# Values estimated by a neural network for materials that may not exist

According to ML-r2SCAN with HSE06 band edges, Tb on Ag's site in Ag4ZnP12 (P21/c) (in the growth that favours it most) (remark: further charges may be stable) has a formation energy with the Fermi level at midgap of 2.27 eV.
At the ML model of a dielectric-dependent hybrid with spin–orbit coupling level, the LaxY1−xScO3 (x = 0.5)/calcium zirconate interface grown on KTaO3(001) (remark: this method failed a lab check) shows a ΔE_v (first layer relative to the second layer) of 0.52 eV.
At the ML-r²SCAN level, MnSb2O6 (P42/mnm) shows a shear modulus of 89 GPa.
At the ML-HSE level, a selenium-on-bismuth substitution (Se(Bi)) in CsRbCa2Bi2 (P4mm, No. 99) (remark: further charges may be stable) shows a (0/-) level relative to the valence band maximum of 1.80 eV.
At the ML-r²SCAN level, a neutral vacancy on the oxygen sublattice (V(O)) in CrMoO6 (P3, No. 143) (O-rich) shows a formation enthalpy of 1.59 eV.
At the ML-r2SCAN+rVV10 with HSE06 band edges level, silver tetrafluoroaurate (112) on aluminum antimonide (110) shows a ΔE_v (film relative to the substrate) of -1.51 eV.
At the ML-HSE06 with spin–orbit coupling level, AlAs0.6875P0.3125/GaAs0.875Sb0.125 on InP(001) (remark: this method failed a lab check) shows a ΔE_v (first layer relative to the second layer) of -0.72 eV.
At the ML-r²SCAN level, Ir on AlN(10-10) shows an interfacial energy of 3.04 J m⁻².
According to ML-r2SCAN+rVV10, glassy zinc tungsten oxide (W/(Zn+W) = 0.49) (remark: a learned potential made the glass) has a mass per unit volume of 5.88 g/cm3.
At the ML-r2SCAN+rVV10 with HSE06 band edges level, gallium arsenide (111)B on cubic gallium nitride (110) shows a ΔE_v (film relative to the substrate) of 1.44 eV.
At the ML-HSE level, the (10-10) surface of Ca2Ti3O8 (P6_3mc, No. 186) (from the bulk band edges) shows an ionisation energy of 7.20 eV.
According to an ML model of a dielectric-dependent hybrid with spin–orbit coupling, YScO3/Ba0.5Sr0.5Zr0.5Ge0.5O3 on PrScO3(001) (remark: this method failed a lab check) has a ΔE_c (second layer relative to the first layer) of -0.53 eV.
At the ML-r²SCAN level, CaZnTl (Pnma, No. 62) shows a bulk modulus of 46.0 GPa.
At the ML-r²SCAN level, Co3Ir (P4/mmm, No. 123) shows a bulk modulus of 232 GPa.
According to ML-r²SCAN, the (111) surface of ThB2C2 (P4/mbm, No. 127) has a surface energy γ of 1.75 J m⁻².
At the ML-r2SCAN+rVV10 level, antimony(0001) on an O-terminated PtCoO2(0001) (delafossite type) substrate (remark: this method failed a lab check) shows a work of separation W_sep of 1.62 J m⁻².